Surrogate-model predictions

{"compound": "bixbyite indium(III) oxide", "system": "tantalum-on-indium substitution complexed with a nitrogen-on-oxygen substitution", "method": "ML-estimated HSE06", "complex binding energy (N(O)⁻ + Ta(In)²⁺ -> (N(O)-Ta(In))⁺, energy cost of separating the pair) [eV]": 1.23}
{"compound": "zinc-blende gallium arsenide", "system": "sodium-on-gallium substitution complexed with a fluorine-on-arsenic substitution", "method": "ML-predicted HSE06", "complex binding energy (F(As)⁰ + Na(Ga)²⁻ -> (F(As)-Na(Ga))²⁻, energy cost of separating the pair) [eV]": 1.63}
{"compound": "HfZrO₄ (HZO)", "space_group": "Pc", "system": "oxygen-site vacancy complexed with a strontium-on-zirconium substitution, alloy in an ordered configuration", "method": "surrogate HSE06", "complex binding energy (Sr(Zr)²⁻ + V(O)⁰ -> (Sr(Zr)-V(O))²⁻, energy cost of separating the pair) [eV]": 0.35}
{"compound": "diamond cubic silicon", "system": "nitrogen at an interstitial site complexed with a zinc substitutional", "method": "ML-estimated HSE06", "complex binding energy (Fermi level at the conduction band minimum, energy cost of separating the pair) [eV]": 0.77}
{"compound": "low quartz (silica)", "system": "interstitial oxygen complexed with fluorine at an interstitial site", "method": "ML-predicted HSE06", "complex binding energy (neutral defects, energy cost of separating the pair) [eV]": 1.91}
{"compound": "zinc-blende ZnS", "space_group": "F4̄3m", "system": "cadmium-on-zinc substitution complexed with a barium-on-zinc substitution", "method": "ML-predicted HSE06", "complex binding energy (Ba(Zn)⁰ + Cd(Zn)⁰ -> (Ba(Zn)-Cd(Zn))⁰, energy cost of separating the pair) [eV]": 0.01}
{"compound": "MgO", "space_group": "Fm-3m", "system": "Re on Mg's site next to Sc on Mg's site", "method": "ML-HSE06", "complex binding energy (Re(Mg)⁻ + Sc(Mg)⁺ -> (Re(Mg)-Sc(Mg))⁰, energy cost of separating the pair) [eV]": 0.8}
{"compound": "alpha-aluminum oxide", "space_group": "R3̄c", "system": "strontium-on-aluminum substitution complexed with a manganese-on-aluminum substitution", "method": "ML-estimated HSE06", "complex binding energy (Fermi level at the conduction band minimum, energy cost of separating the pair) [eV]": -0.57}
{"compound": "zinc-blende GaP", "space_group": "F-43m", "system": "F on P's site next to Mn on Ga's site", "method": "surrogate HSE06", "complex binding energy (F(P)⁻ + Mn(Ga)⁻ -> (F(P)-Mn(Ga))²⁻, energy cost of separating the pair) [eV]": 0.83}
{"compound": "4H-silicon carbide", "space_group": "P6₃mc", "system": "nickel at an interstitial site complexed with a chlorine-on-carbon substitution", "method": "estimated HSE06", "complex binding energy (Cl(C)⁰ + Niᵢ⁰ -> (Cl(C)-Niᵢ)⁰, energy cost of separating the pair) [eV]": 1.09}
{"compound": "alpha-calcium fluoride", "system": "carbon at an interstitial site complexed with a tin-on-calcium substitution", "method": "ML-predicted HSE06", "complex binding energy (Sn(Ca)²⁺ + Cᵢ⁺ -> (Sn(Ca)-Cᵢ)³⁺, energy cost of separating the pair) [eV]": -0.25}
{"compound": "molybdenite (molybdenum disulphide)", "space_group": "P6₃/mmc", "system": "magnesium-on-molybdenum substitution complexed with an arsenic-on-molybdenum substitution", "method": "ML-estimated HSE06", "complex binding energy (neutral defects, energy cost of separating the pair) [eV]": 0.87}
{"compound": "HfO2", "space_group": "Pca21", "system": "K on Hf's site next to a vacancy of O", "method": "ML-estimated HSE06", "complex binding energy (K(Hf)⁻ + V(O)²⁺ -> (K(Hf)-V(O))⁺, energy cost of separating the pair) [eV]": 1.98}
{"compound": "zinc-blende aluminum arsenide", "space_group": "F4̄3m", "system": "titanium-on-aluminum substitution complexed with a rhenium-on-aluminum substitution", "method": "surrogate HSE06", "complex binding energy (neutral defects, energy cost of separating the pair) [eV]": 0.24}
{"compound": "wurtzite BeO", "space_group": "P63mc", "system": "F on O's site next to N on O's site", "method": "ML-predicted HSE06", "complex binding energy (Fermi level in the middle of the gap, energy cost of separating the pair) [eV]": 0.99}
{"compound": "rutile tin dioxide", "system": "indium-on-tin substitution complexed with a calcium-on-tin substitution", "method": "estimated HSE06", "complex binding energy (neutral defects, energy cost of separating the pair) [eV]": 0.95}
{"compound": "sinoite (disilicon dinitride oxide)", "system": "copper at an interstitial site complexed with a tungsten-on-silicon substitution", "method": "ML-HSE06", "complex binding energy (W(Si)⁺ + Cuᵢ⁺ -> (W(Si)-Cuᵢ)²⁺, energy cost of separating the pair) [eV]": -0.37}
{"compound": "cuprite copper(I) oxide", "system": "hydrogen at an interstitial site complexed with a tantalum-on-copper substitution", "method": "surrogate HSE06", "complex binding energy (Ta(Cu)⁺ + Hᵢ⁰ -> (Ta(Cu)-Hᵢ)⁺, energy cost of separating the pair) [eV]": 1.36}
{"compound": "hexagonal gallium nitride", "system": "vanadium at an interstitial site complexed with a lithium-on-gallium substitution", "method": "ML-predicted HSE06", "complex binding energy (Li(Ga)²⁻ + vanadiumᵢ³⁺ -> (Li(Ga)-vanadiumᵢ)⁺, energy cost of separating the pair) [eV]": 4.34}
{"compound": "ZnTe (zinc telluride)", "space_group": "F4̄3m", "system": "beryllium-on-zinc substitution complexed with a boron-on-zinc substitution", "method": "ML-HSE06", "complex binding energy (neutral defects, energy cost of separating the pair) [eV]": 0.05}
{"compound": "beta-silicon nitride", "system": "yttrium-on-silicon substitution complexed with an yttrium-on-silicon substitution", "method": "ML-estimated HSE06", "complex binding energy (Y(Si)⁰ + Y(Si)⁰ -> (Y(Si)-Y(Si))⁰, energy cost of separating the pair) [eV]": 0.46}
{"compound": "zinc-blende SiGe", "space_group": "F-43m", "system": "Mn on Ge's site next to interstitial vanadium (V, which isn't a vacancy), an ordered alloy", "method": "ML-predicted HSE06", "complex binding energy (neutral defects, energy cost of separating the pair) [eV]": 1.34}
{"compound": "C", "space_group": "Fd-3m", "system": "interstitial C next to interstitial Li", "method": "ML-HSE06", "complex binding energy (Cᵢ⁻ + Liᵢ⁰ -> (Cᵢ-Liᵢ)⁻, energy cost of separating the pair) [eV]": 5.38}
{"compound": "wurtzite AlN", "space_group": "P63mc", "system": "I on N's site next to La on Al's site", "method": "ML-HSE06", "complex binding energy (neutral defects, energy cost of separating the pair) [eV]": 0.59}